Machine-learning estimates, not calculations

Al$_{2}$O$_{3}$ (01−12) (corundum type) with an Au (111) overlayer by estimated r²SCAN+rVV10 (remark: this method failed a lab check: a work of adhesion's change between two substrates) -> ideal work of separation 0.85 J/m^2
MnGa (001) [P4/mmm] on top of Ca$_{2}$AsI (10-14) [R-3m] by estimated r²SCAN+rVV10 (remark: this method failed a lab check: work of separation) -> ideal work of separation 1.2 J/m^2
ScRh$_{3}$ (100) [Pm-3m] on top of Al (110) [Fm-3m] by estimated r²SCAN+rVV10 -> ideal work of separation 5.44 J/m^2
CaAg (001) [Cmcm] on top of ZrRu (100) [Pm-3m] by estimated r²SCAN+rVV10 -> ideal work of separation 2.86 J/m^2